Neural-network predictions:

amorphous Sb38Se30S32 by ML-r2SCAN with HSE06's shift (remark: a learned potential made the glass; this method failed a lab check) -> estimated Tauc bandgap Eg 1.5 eV
LuNbO3 (P1, #1) by ML-DFT (r2SCAN) -> effective mass of a hole (m*h) 1.4 m_e
Mg2SnSiAs4 (I-4, #82), B incorporated on the Si sublattice (B_Si) by ML-hybrid DFT (HSE06) (remark: further charges may be stable) -> (0/-1) charge transition level above the VBM 0.1 eV
Bi2Ti4O11(100)/NaH(100) junction by ML-r2SCAN+rVV10 with HSE06 band edges -> Ev(Bi2Ti4O11) - Ev(NaH) -1.5 eV